Properties predicted by machine learning for materials that may not exist (not simulated directly).

ML-DFT (r2SCAN) run on potassium thallium uranium oxide (KTlUO4) (P1, #1), at 300 K finished: isotopically pure lattice thermal conductivity = 1.3 W m⁻¹ K⁻¹
ML-r2SCAN+rVV10 run on FrSiSn2GeSe2S7 (P-1, #2), at 300 K finished: isotopically pure lattice thermal conductivity = 0.6 W m⁻¹ K⁻¹
ML-DFT (r2SCAN) run on mercury cadmium oxide (HgCd2O3) (C2/m, #12), temperature: 300 finished: directionally averaged lattice thermal conductivity κl at room temperature for a monoisotopic composition (Peierls–Boltzmann equation, r2SCAN) = 6 W m⁻¹ K⁻¹
ML-r2SCAN+U run on Na2Li2CoTeO6 (C2), at 300 K finished: isotopically pure lattice thermal conductivity = 4 W m⁻¹ K⁻¹
ML-r2SCAN+rVV10 run on KSrLaI3Br3 (P-1) finished: directionally averaged lattice thermal conductivity κl at room temperature for a monoisotopic composition (Peierls–Boltzmann equation, r2SCAN) = 0.4 W m⁻¹ K⁻¹
ML-r2SCAN+U run on cobalt hafnium fluoride (CoHfF6) (C2/m, #12), at 300 K finished: isotopically pure lattice thermal conductivity = 2.3 W m⁻¹ K⁻¹
ML-r2SCAN+U run on rubidium copper oxide (RbCuO2) (Pmmm, #47), at 300 K finished: isotopically pure lattice thermal conductivity = 10 W m⁻¹ K⁻¹
ML-r2SCAN+rVV10 run on Ba4ScTiAgSb4 (P-1, #2), at 300 K finished: isotopically pure lattice thermal conductivity = 1.2 W m⁻¹ K⁻¹